Throughout this document, values are a machine-learned model's estimates of what the named functional would produce, not calculations or measurements. Some random noise has been added.

Turning to V(110) on Ti$_5$Si$_3$(10$\bar{1}$0) with 0.17 ML of fluorine between them (remark: not checked against measurements), the surrogate r2SCAN work of separation (relaxed, with the impurity staying on whichever surface gives the lower energy) amounts to about 3.6 J m-2.
The surrogate r2SCAN+rVV10 prediction for the work of separation after relaxation of a film of Ag(111) on rock salt-type TaN(001) with oxygen at 3/4 monolayer coverage at the interface (remark: this method has passed no lab check, and failed one on pairs that react) is 0.96 J m-2.
Q: What is the surrogate r2SCAN+rVV10 interfacial work of separation for an overlayer of NiAl(110) on Ti-terminated TiB$_2$(0001) with aluminum impurities at 8.0e14 cm⁻² at the buried interface (remark: this method has passed no lab check, and failed one on pairs that react)? A: about 3.0 J m-2.
Evaluating the impurity-modified work of separation for WO$_3$(001) coated with Co(0001), with 5.5 atoms of boron per square nanometre at the boundary (remark: not checked against measurements) with surrogate r2SCAN gives 1.2 J m-2.
